These notes report only estimates from a machine-learned model of what the named methods would give, not calculations or measurements. Some random noise has been added.

Using ML-HSE06, we find that the binding energy (neutral pair relative to its separate neutral parts, positive if bound) for one Na atom in an interstitial position directly beside Ba substituting for Sn in rutile SnO2 is about 3.55 eV.
[ML-HSE06] The defect-pair binding energy (all species neutral, positive for attraction) for the nearest-neighbour configuration of B substituting for Si and one Ni atom in place of a host Si atom in Si is 0.11 eV.
With ML-r2SCAN+rVV10, the relaxed separation energy per unit area for Pd(111) deposited over O at an areal density of 4.8 nm^-2 on PdCoO2(01-12) (delafossite structure) (remark: this method has passed no lab check, and failed one on pairs that react) is about 1.61 J/m².
ML-r2SCAN predicts the interface segregation energy (lowest-energy interface site minus semiconductor bulk site) for a single Ge atom replacing Si in the interfacial region of Pt/Si(110) (remark: an idealized interface) to be 0.08 eV.
Question: For 4H-SiC with an extra Sc atom between lattice sites sitting right next to Be substituting for Si, what is the pair dissociation energy (energy needed to split the neutral pair into isolated neutral defects) in ML-HSE06? Answer: about 5.02 eV.
Applied to the interface between Mo(110) and CaO(110) (rock salt structure) containing a sheet density of 9.3e14 Cl atoms per cm² (remark: this method failed a lab check: a work of adhesion's change between two substrates), ML-r2SCAN+rVV10 gives the relaxed separation work as about 0.6 J/m2.
We consider an interstitial Cr atom at the Si(001) face beneath a layer of Y5Sn3 (remark: an idealized interface), for which the ML-r2SCAN segregation energy (negative when the best interface site is more stable than a site inside the semiconductor) is -2.01 eV.
At the ML-r2SCAN level, the minimum segregation energy (interface minus semiconductor interior, at the most favourable site) for an extra Au atom between lattice sites sitting between the Ru film and the Si(110) surface (remark: an idealized interface) is about -2.3 eV.
ML-HSE06 neutral-state binding energy for interstitial N directly beside an extra Hf atom between lattice sites in SiGe, ordered as zinc blende (the real alloy is random): 2.1 eV.
We consider a layer of W(110) on a substrate of TiN(001) (rock salt structure) with 8.4 atoms/nm² of Zr sandwiched between them (remark: not checked against measurements), for which the ML-r2SCAN work of adhesion (energy per area to part the interface into relaxed surfaces, leaving the impurity where the energy is lower) is 1.9 J/m2.
At the ML-HSE06 level, the attachment energy (one extra neutral interstitial joining a neutral cluster, positive if bound) for a monovacancy with two S substituted in its first shell in Ge (Fd-3m) with interstitial Al attached is 4.2 eV.
